Predictions of a model fitted to DFT for real and hypothetical materials:

Formula & Symmetry & Case & Method & Result \\
\hline
Ba3VZnCdSe7 & P4/nmm & - & ML-r²SCAN+rVV10 & θ$_{Debye}$ 215 K \\
Mg$_{2}$TeWO$_{6}$ & P1 & - & ML-r²SCAN+U & Debye sound velocity v$_{D}$ 3.2 km s⁻¹ \\
YNaW$_{2}$O$_{8}$ & C2/m & (31-1)-oriented surface & ML-r2SCAN & estimated E$_{g}$(surface) 4.0 eV \\
ZnCoAl$_{2}$ & Cmcm & - & ML-r2SCAN & T$_{lum}$ (film thickness 10 nm) 22 % \\